Estimates from a network trained on simulations for known or invented materials (not first-principles results):

TeO<sub>2</sub>-Bi<sub>2</sub>O<sub>3</sub>-ZnO glass (33.3 mol% ZnO and 19 mol% Bi<sub>2</sub>O<sub>3</sub>, balance TeO<sub>2</sub>); ML-r²SCAN (remark: a learned potential made the glass); ε(0) 21.0
La<sub>2</sub>O<sub>3</sub>-Y<sub>2</sub>O<sub>3</sub>-Al<sub>2</sub>O<sub>3</sub> glass (23 mol% Y<sub>2</sub>O<sub>3</sub> and 8 mol% Al<sub>2</sub>O<sub>3</sub>, balance La<sub>2</sub>O<sub>3</sub>); ML-r²SCAN (remark: a learned potential made the glass); ε(0) 23.6
Al<sub>2</sub>O<sub>3</sub>-ZrO<sub>2</sub>-SiO<sub>2</sub> glass (25 mol% ZrO<sub>2</sub> and 18.8 mol% SiO<sub>2</sub>, balance Al<sub>2</sub>O<sub>3</sub>); ML-r²SCAN (remark: a learned potential made the glass); ε(0) 10.0
Sb<sub>40</sub>Te<sub>24</sub>La<sub>23</sub>Si<sub>13</sub> glass; ML-r²SCAN (remark: a learned potential made the glass); ε(0) 27.9